Estimates, from a fitted model

Columns: ML-estimated bandgap [electronvolts]; ML-estimated heat conductivity [W/(m K)]
Ta$_{4}$Pb$_{5}$O$_{15}$, 3.4 1.68
LuAgI$_{4}$, 3.3 0.499
Sr0.2Mn0.8F2, 7.6 2.15
Ba$_{2}$Nd$_{0.8}$La$_{0.2}$AlTe$_{5}$ (#36), 1.4 0.497
LiYS$_{2}$, 3.6 3.29
Sr$_{2}$Ni$_{0.85}$Cu$_{0.15}$WO$_{6}$, 2.8 2.85
CrSeBr, 1.3 3.70
SSi$_{0.94}$Ce$_{0.06}$O$_{5}$, 4.0 5.5